Rough figures, taken from calculations and perturbed at random.

Q: What is the approximate HSE migration barrier (in all three dimensions) for interstitial C ($\mathrm{C_{i}}$) diffusion in ZnTe (F$\bar{4}$3m, No. 216, zinc-blende, q = 0)? A: about 1.0 eV.
Checked the approximate HSE segregation energy (from the interior of Si0.75Ge0.25) for an interfacial B_Ge or B_Si defect in the Si$_{0.75}$Ge$_{0.25}$/Si(110) heterostructure (1.19×10¹⁴ per cm²) (remark: the alloy is an ordered stand-in) and got 0.01 eV.
The approximate r²SCAN free energy of segregation to grain boundaries for Te solute in Co at 800 K is about -1.22 eV.
Approximate HSE binding energy (positive if they attract) (between neutral defects) for the Sr–Ti complex ($\mathrm{Sr_{Hf}}$–$\mathrm{Ti_{Hf}}$) in HfO$_2$ (Pca2$_1$, No. 29) (remark: the host may rearrange around Sr_Hf–Ti_Hf(0)): about 0.8 eV.
The migration barrier (in all three dimensions) obtained with approximate r²SCAN for interstitial Mo ($\mathrm{Mo_{i}}$) diffusion in Si (Fd$\bar{3}$m, No. 227, diamond-cubic, q = 0) (remark: At the highest saddle the closed shell isn't the lowest electronic state; If the spin changes on the way, to 2 unpaired electrons, the barrier in r2SCAN could be as low as 2.26 eV; If the spin changes on the way, to 2 unpaired electrons, the barrier in HSE06 could be as low as 2.20 eV; If the spin changes on the way, to 4 unpaired electrons, the barrier in r2SCAN in the smaller cell could be as low as 2.32 eV) is 2.32 eV.
[approximate r2SCAN+rVV10 with HSE06 band edges] The electron barrier from the lower sheet into the upper for a MoTeSe/WS$_2$ van der Waals heterostructure is about -0.49 eV.
We consider C on B's site next to a vacancy of N in h-BN (P63/mmc) (remark: C_B–v_N can rearrange into a lower defect), for which the approximate r²SCAN transition level above valence band (0/-2) is about 3.01 eV.
As for vacancy-mediated Se diffusion on the Si sublattice in SiC (P6$_3$mc, No. 186, 4H, q = -2), the migration barrier (within the (0 0 1) plane) with approximate HSE comes out at about 5.65 eV.
The lowest energy found relative to the nearest pair (charge -1, 4.48 Å apart) for the N–Ti complex ($\mathrm{N_{O}}$–$\mathrm{Ti_{Hf}}$) in ordered Hf$_{0.5}$Zr$_{0.5}$O$_2$ (Pc, No. 7, an ordered alloy), according to approximate r²SCAN, is 0.19 eV.
The approximate r²SCAN result for the lowest energy found relative to the nearest pair (charge 0, 4.57 Å apart) of the Ca–vacancy complex ($\mathrm{Ca_{Zr}}$–$\mathrm{V_{O}}$) in monoclinic ZrO$_2$ (P2$_1$/c, No. 14) is about 0.70 eV.
With approximate HSE, the metastable transition level above valence band (0/-1) for O vacancy in wurtzite BeO (P63mc) is about 8.91 eV.
With exchange and correlation described by approximate r²SCAN, the energy relative to the main interface site (in place of Si, in the second atomic layer of Si0.25Ge0.75) for Tl substituting for Ge or Si at the interface of Ge grown on Si$_{0.25}$Ge$_{0.75}$(001) (1.59×10¹⁴ per cm²) (remark: the alloy is an ordered stand-in) is 0.2 eV.
The transition level below conduction band (0/-1) that approximate HSE assigns to the Ge–C complex ($\mathrm{Ge_{C}}$–$\mathrm{C_{i}}$) in diamond (C) is about 2.42 eV.
If approximate r2SCAN+rVV10 with HSE06 band edges is used for a WSTe/PdSe$_2$ van der Waals heterostructure (remark: this method failed a lab check: barrier for holes), the resulting hole barrier from the lower sheet into the upper is about -1.2 eV.
Checked the approximate r2SCAN+rVV10 with HSE06 band edges valence offset (film less substrate) for tetragonal BaMoO$_4$(112) grown on orthorhombic BiF$_3$(101) and got about 0.92 eV.
